Approximate values from a learned model

Calculations on a Cr-for-In substitution in TlIn5S6 (space group P21/m) (in the growth that favours it most) with ML-r2SCAN+rVV10 with HSE06 band edges (remark: further charges may be stable) yield a ΔHf (EF = E_VBM + Eg/2) of 1.08 eV.
Calculations on the H interstitial in SrCaZn2As3 (space group C2/m) with an ML model of the study of a defect (r2SCAN, against HSE06's band edges) (remark: further charges may be stable) yield an E_f(defect) at EF = (EV + EC)/2 for the most favorable chemical potentials of 1.35 eV.
Calculations on Ti on Ta's site in Ca4Ta6O19 (space group I23) with an ML model of the study of a defect (r2SCAN, against HSE06's band edges) (remark: further charges may be stable) yield an E_f(defect) at EF = (EV + EC)/2 for the most favorable chemical potentials of 0.46 eV.
Calculations on La on Sr's site in Sr2Bi2O2Se3 (space group C2/m) (in the growth that favours it most) with ML-r2SCAN with HSE06 band edges (remark: further charges may be stable) yield a ΔHf (EF = E_VBM + Eg/2) of 0.21 eV.
With ML-r2SCAN+rVV10 with HSE06 band edges, we obtain for an As-on-Al antisite in BAlAs2 (space group R3m) (in the growth that favours it most) (remark: further charges may be stable) a ΔHf (EF = E_VBM + Eg/2) of 1.96 eV.
With ML-r2SCAN with HSE06 band edges, we obtain for Se on F's site in SrZnPF (space group P4/nmm) (in the growth that favours it most) (remark: further charges may be stable) a ΔHf (EF = E_VBM + Eg/2) of 3.22 eV.
With ML-r2SCAN+rVV10 with HSE06 band edges, we obtain for a N-for-Mg substitution in MgZnSe2 (space group I-42d) (in the growth that favours it most) (remark: further charges may be stable) a ΔHf (EF = E_VBM + Eg/2) of 3.74 eV.
With ML-r2SCAN with HSE06 band edges, we obtain for interstitial O in Pr2ScNbO7 (space group Imma) (in the growth that favours it most) (remark: further charges may be stable) a ΔHf (EF = E_VBM + Eg/2) of 0.60 eV.
Calculations on a F-for-O substitution in LaTa3O9 (space group Pnma) (in the growth that favours it most) with ML-r2SCAN with HSE06 band edges (remark: further charges may be stable) yield a ΔHf (EF = E_VBM + Eg/2) of -1.43 eV.
Calculations on the Ga vacancy in Sr3MgGa8Si4N16 (space group P2) (in the growth that favours it most) with ML-r2SCAN with HSE06 band edges (remark: further charges may be stable) yield a ΔHf (EF = E_VBM + Eg/2) of 5.32 eV.
Calculations on interstitial O in Na3TaO4 (space group C2/c) (in the growth that favours it most) with ML-r2SCAN with HSE06 band edges (remark: further charges may be stable) yield a ΔHf (EF = E_VBM + Eg/2) of 2.07 eV.
Calculations on the P vacancy in MgSnP2 (space group Pca21) (in the growth that favours it most) with ML-r2SCAN with HSE06 band edges (remark: further charges may be stable) yield a ΔHf (EF = E_VBM + Eg/2) of 1.84 eV.